Calculated results with some random noise added

m-HfO₂, Ta-La pair (Ta_Hf–La_Hf) | approximate DFT-HSE06 (remark: the host may rearrange around La_Hf–Ta_Hf(+2); the host may rearrange around La_Hf(+1)) | binding energy (positive if they attract) (La_Hf(+1) + Ta_Hf(+1) → La_Hf–Ta_Hf(+2)) 0.22 eV
4H-CSi in P6₃mc, hexagonal, H-P pair (Hᵢ–P_C) | approximate DFT-HSE06 | binding energy (positive if they attract) (between neutral defects) 2.93 eV